Estimates, from a fitted model

Columns: ML-estimated static dielectric constant ε_s; ML-estimated total thermal conductivity [W/(m K)]; ML-estimated band gap [electron volts]
Ti0.25Zr0.25Hf0.25Si0.0625Sn0.1875O2 = 25.5 2.49 3.70
Li6NiO4 = 9.2 5.00 3.53
Ca2YbNbCe0.0169Nd0.0011O6.036 = 27.4 2.67 3.62
InBiTeSe2 = 58 0.57 0.58
FeS3W = 15.6 6.4 0.66
monoclinic LaMoBrO4 (Pc, #7) = 12.4 2.19 3.13
Li6CdO4 = 9.2 5.8 4.52
S0.7Se0.3 = 6.7 1.85 2.29
Sr3Fe2Ge3O12 = 11.3 4.05 2.55
Zn6Si2Mo3O16 = 11.7 2.88 2.76
Ba2HoNbCe0.0175La0.0005O6.036 (Fm-3m) = 40.5 3.00 3.79
TlAuI3Br = 13.0 0.373 1.28
Lu3TaTe7 = 20.4 0.79 0.24
Sr3Yb4O9 = 19.3 2.93 4.39
YHO2 = 12.7 4.89 5.80
Cs2Pb(BrO3)6 = 8.7 0.90 3.85
orthorhombic KVW2O9 (P212121, #19) = 16.5 1.80 2.51
Li2ZnSiO4 = 6.8 6.1 6.12
Mg0.8Ba0.2V2O6 = 10.4 2.92 2.45
Ba2YSb0.2Nb0.8Zn0.016O6.032 = 34.7 2.70 3.76
CeBr3O9 = 9.0 1.65 3.70
EuGd2CuO5 = 17.2 3.09 2.46
Sr2YbNbTb0.0153Eu0.0027O6.036 = 29.3 2.64 3.80
Zr3SnO8 = 22.2 5.1 5.00
Sr2EuNbO6 = 31.5 2.43 3.46
Mg(SbF6)2 = 4.83 2.23 6.65
Fe2W3Se8 = 15.5 5.2 0.64
Li0.032Cs0.048Ni1.01O2 = 11.7 11.9 0.90
ZrSiS4 = 11.3 2.85 2.75
cubic Ba(AsO3)2 (Pa-3, #205) = 9.5 4.16 4.83
TeCBr2O = 7.6 1.15 2.50
Ca2Ni(BrO)2 = 8.6 3.33 3.04